Machine-learning estimates, not calculations

{"formula": "trigonal Ta2C(01-11) on monoclinic NbTe2(10-1)", "xc": "ML-estimated r2SCAN+rVV10", "ideal work of separation [J m⁻²]": 1.6}
{"formula": "P42/n Hf3Ge(100) on P63/mmc Tm(10-10)", "xc": "ML-estimated r2SCAN+rVV10", "ideal work of separation [J m⁻²]": 3}
{"formula": "hexagonal close-packed Lu(0001) on tetragonal V8N(110)", "xc": "ML-estimated r2SCAN+rVV10", "ideal work of separation [J m⁻²]": 3.5}
{"formula": "face-centered cubic Pt(111) on L21 Co2MnSn(110)", "xc": "ML-estimated r2SCAN+rVV10", "ideal work of separation [J m⁻²]": 4.2}
{"formula": "trigonal Co2AlSi2(11-20) on rutile-type RuO2(110)", "xc": "ML-estimated r2SCAN+rVV10", "ideal work of separation [J m⁻²]": 2.7}
{"formula": "hexagonal TaB2(0001) on tetragonal Pt3Ge(101)", "xc": "ML-estimated r2SCAN+rVV10", "ideal work of separation [J m⁻²]": 5.2}
{"formula": "Zn(0001) on rock salt-type SrO(001)", "xc": "ML-estimated r2SCAN+rVV10", "remark": "this method failed a lab check: a work of adhesion's change between two substrates", "ideal work of separation [J m⁻²]": 0.8}
{"formula": "I-4 ZnIn2Te4(100) on F-43m AlSb(100)", "xc": "ML-estimated r2SCAN+rVV10", "ideal work of separation [J m⁻²]": 1.1}
{"formula": "P6222 TaGe2(0001) on Fm-3m Xe(111)", "xc": "ML-estimated r2SCAN+rVV10", "remark": "this method failed a lab check: work of separation", "ideal work of separation [J m⁻²]": 0.3}
{"formula": "rhombohedral B13C2(01-15) on face-centered cubic Ag(100)", "xc": "ML-estimated r2SCAN+rVV10", "ideal work of separation [J m⁻²]": 2.1}
{"formula": "cubic CoSi2(110) on cubic NiMnSb(110)", "xc": "ML-estimated r2SCAN+rVV10", "ideal work of separation [J m⁻²]": 2.7}
{"formula": "cubic YIr2(111) on cubic MgAu(110)", "xc": "ML-estimated r2SCAN+rVV10", "ideal work of separation [J m⁻²]": 2.8}
{"formula": "hexagonal Mg(10-11) on fluorite-type PtIn2(110)", "xc": "ML-estimated r2SCAN+rVV10", "ideal work of separation [J m⁻²]": 1.8}
{"formula": "hexagonal NbB2(11-20) on anosovite-type Ta3N5(110)", "xc": "ML-estimated r2SCAN+rVV10", "remark": "this method failed a lab check: work of separation", "ideal work of separation [J m⁻²]": 2.6}
{"formula": "face-centered cubic Pd(100) on rhombohedral Ni3Se2(10-11)", "xc": "ML-estimated r2SCAN+rVV10", "ideal work of separation [J m⁻²]": 2.3}
{"formula": "tetragonal Zr2Ni(110) on rhombohedral RbLuS2(0001)", "xc": "ML-estimated r2SCAN+rVV10", "remark": "this method failed a lab check: work of separation", "ideal work of separation [J m⁻²]": 0.3}
{"formula": "hexagonal AuSn(10-11) on cubic FeNi3(110)", "xc": "ML-estimated r2SCAN+rVV10", "ideal work of separation [J m⁻²]": 3.1}
{"formula": "Pm-3m ZrRh3(110) on Pnma PrScO3(100)", "xc": "ML-estimated r2SCAN+rVV10", "remark": "this method failed a lab check: work of separation", "ideal work of separation [J m⁻²]": 2.3}
{"formula": "cubic Nb3Ge(110) on cubic Lu2Ti2O7(110)", "xc": "ML-estimated r2SCAN+rVV10", "remark": "this method failed a lab check: work of separation", "ideal work of separation [J m⁻²]": 1.8}
{"formula": "cubic YSe(100) on hexagonal BN(0001)", "xc": "ML-estimated r2SCAN+rVV10", "remark": "this method failed a lab check: work of separation", "ideal work of separation [J m⁻²]": 0.4}
{"formula": "L21 Co2FeGa(111) on cubic Co2MnSi(111)", "xc": "ML-estimated r2SCAN+rVV10", "ideal work of separation [J m⁻²]": 6}
{"formula": "L12-ordered CuAu3(110) on cubic YSe(100)", "xc": "ML-estimated r2SCAN+rVV10", "ideal work of separation [J m⁻²]": 2.1}
{"formula": "orthorhombic In4Te3(010) on cubic CdTe(110)", "xc": "ML-estimated r2SCAN+rVV10", "ideal work of separation [J m⁻²]": 0.3}
{"formula": "cubic CaS(100) on cubic KCl(100)", "xc": "ML-estimated r2SCAN+rVV10", "ideal work of separation [J m⁻²]": 0.3}
{"formula": "monoclinic CuAl(11-2) on cubic PbSe(110)", "xc": "ML-estimated r2SCAN+rVV10", "remark": "this method failed a lab check: work of separation", "ideal work of separation [J m⁻²]": 1.2}
{"formula": "rutile-type IrO2(101) on tetragonal Ti2N(111)", "xc": "ML-estimated r2SCAN+rVV10", "ideal work of separation [J m⁻²]": 5.6}
{"formula": "NaCl-type TbN(100) on tetragonal LiOH(001)", "xc": "ML-estimated r2SCAN+rVV10", "ideal work of separation [J m⁻²]": 1.5}
{"formula": "Fm-3m Al(110) on P4/mmm K2PtCl4(001)", "xc": "ML-estimated r2SCAN+rVV10", "remark": "this method failed a lab check: work of separation", "ideal work of separation [J m⁻²]": 0.2}
{"formula": "orthorhombic Zr2Se(110) on cubic CoSi2(111)", "xc": "ML-estimated r2SCAN+rVV10", "ideal work of separation [J m⁻²]": 3.7}
{"formula": "Im-3m Na(100) on Fm-3m Ac(100)", "xc": "ML-estimated r2SCAN+rVV10", "ideal work of separation [J m⁻²]": 0.9}
{"formula": "cubic YPd3(110) on orthorhombic Zr3AlN(001)", "xc": "ML-estimated r2SCAN+rVV10", "ideal work of separation [J m⁻²]": 3.9}
{"formula": "Pm-3m NdB6(111) on Pm-3n W(110)", "xc": "ML-estimated r2SCAN+rVV10", "ideal work of separation [J m⁻²]": 3.3}